ML-r2SCAN+rVV10 gives PbF4 [I4/mmm, #139] (remark: without LO-TO splitting) a highest-frequency Γ mode without LO–TO splitting of 586 cm⁻¹.
ML-r2SCAN with HSE06 band edges predicts that a vacant S site in SrCu4SnHg2S8 [P41, #76] (remark: further charges may be stable) has an ε(0/−1) − E_v of 1.2 eV.
ML-HSE06 + spin-orbit coupling predicts that InAs/In0.375Al0.625As0.625Sb0.375 on InAs(001) (remark: this method failed a lab check) has a valence band offset of InAs with respect to In0.375Al0.625As0.625Sb0.375 of -0.1 eV.
ML-r2SCAN+rVV10 with HSE06 band edges gives Y2C(0001) (R-3m)/MgWO4(010) (P2/c) (remark: this method failed a lab check) an n-type barrier height of 0.3 eV.